A fitted model's guesses for materials that may not exist (not first-principles results).

Calculations on monolayer PtSe2 on TiN(100) with ML-r²SCAN+rVV10 with HSE06 band edges (remark: this method failed a lab check) yield an electron Schottky barrier of 0.49 eV.